crystal	symmetry	case	method	result
BaNd2Cr2O7	I4/mmm	-	ML-r²SCAN + spin-orbit coupling	hole-band spin splitting 0.00 meV
Rb2NiPt2S4	Fmmm	-	ML-r²SCAN + spin-orbit coupling	linear spin-splitting coefficient of the conduction band 0.0000 eV Å
ZnMnTe2	R3m	-	ML-r2SCAN	max. atomic-sphere spin moment ms 4.30 μB
C14H24Ga2O18	P-1	-	ML-r²SCAN+rVV10	net magnetic moment μ 0.001 Bohr magnetons per atom
BaGdAuTe3	Cmcm	-	ML-HSE06	predicted smallest same-k valence-to-conduction gap with SOC 1.26 eV
Li4FeZr2O7	Cc	-	ML-r²SCAN+U	energy of the next same-spin conduction band above the lowest conduction band 0.10 eV
Cr5Al3	I4/mcm	V_Cr^0 center, Cr-rich regime	ML-r2SCAN	unrelaxed formation energy E_f 1.43 eV
SO3	Cmcm	-	ML-r2SCAN	energy offset between the first and second valence bands 0.006 eV